Estimates for ideal, clean interfaces

crystal; functional; remark; result
rutile IrO₂(101) on a cubic NaBr(110) substrate; estimated r2SCAN+rVV10; this method failed a lab check: work of separation; work per unit area to separate the interface into two free surfaces 0.78 J m-2
rhombohedral Bi(0001) on a rhombohedral Ge₄As₂Te₇(0001) substrate; estimated r2SCAN+rVV10; this method failed a lab check: work of separation; work per unit area to separate the interface into two free surfaces 0.31 J m-2
trigonal Ta₂C(01-11) on a cubic ScAl₃(111) substrate; estimated r2SCAN+rVV10; -; work per unit area to separate the interface into two free surfaces 3.02 J m-2
fcc Pd(110) on a cubic YN(100) substrate; estimated r2SCAN+rVV10; this method failed a lab check: work of separation; work per unit area to separate the interface into two free surfaces 2.24 J m-2
tetragonal Zr₃Si(110) on a cubic ZrRh₃(110) substrate; estimated r2SCAN+rVV10; -; work per unit area to separate the interface into two free surfaces 5.47 J m-2
I4/mmm TaNi2(112) on Cmcm Pd3S(111); estimated r2SCAN+rVV10; -; work per unit area to separate the interface into two free surfaces 4.74 J m-2
P63/mmc AuSn(10-10) on Pm-3m NiAl(110); estimated r2SCAN+rVV10; -; work per unit area to separate the interface into two free surfaces 1.78 J m-2
rhombohedral InF₃(10-11) on a rhombohedral TlSbTe₂(0001) substrate; estimated r2SCAN+rVV10; -; work per unit area to separate the interface into two free surfaces 0.53 J m-2
Y(0001) on MoC(10−10) (tungsten carbide structure); estimated r2SCAN+rVV10; this method has passed no lab check, and failed one on pairs that react; reversible work per unit area to separate the interface into two free surfaces 4.24 J m-2
fcc Au(100) on a cubic Cs₂TeCl₆(110) substrate; estimated r2SCAN+rVV10; this method failed a lab check: work of separation; work per unit area to separate the interface into two free surfaces 0.36 J m-2
Pnma Ni3B(001) on P63/mmc BN(0001); estimated r2SCAN+rVV10; this method failed a lab check: work of separation; work per unit area to separate the interface into two free surfaces 0.95 J m-2
A15 Nb₃Te(111) on a β-PbF₂(111) substrate; estimated r2SCAN+rVV10; this method failed a lab check: work of separation; work per unit area to separate the interface into two free surfaces 2.07 J m-2
cubic Sr₃SnO(110) on a PbFCl-type BaHCl(001) substrate; estimated r2SCAN+rVV10; this method failed a lab check: work of separation; work per unit area to separate the interface into two free surfaces 0.28 J m-2
P-6m2 MoC(11-20) on Pm-3m ZrIr3(111); estimated r2SCAN+rVV10; -; work per unit area to separate the interface into two free surfaces 5.27 J m-2
cubic C(111) on a tetragonal MgF₂(100) substrate; estimated r2SCAN+rVV10; -; work per unit area to separate the interface into two free surfaces 1.14 J m-2
hexagonal TaSi₂(10-10) on a cubic YP(100) substrate; estimated r2SCAN+rVV10; -; work per unit area to separate the interface into two free surfaces 2.03 J m-2